Ba3BiO (R-3m) by ML-r2SCAN+rVV10 -> bulk modulus 30.8 GPa